Output of a DFT surrogate for possibly hypothetical materials (not simulated directly)

Formula  Method  Remark  n-type Schottky barrier height [eV]
W5Si3/6H-SiC(0001) metal-semiconductor junction  ML-r2SCAN with HSE06 band edges  this method failed a lab check  1.14
CaGe2 on ZnO(000-1)  ML-r2SCAN with HSE06 band edges  this method failed a lab check  0.19
PtSn2/H-terminated diamond(110) metal-semiconductor junction  ML-r2SCAN with HSE06 band edges  this method failed a lab check  4.91
HfW2/AlGaN2(000-1) metal-semiconductor junction  ML-r2SCAN with HSE06 band edges  this method failed a lab check  1.09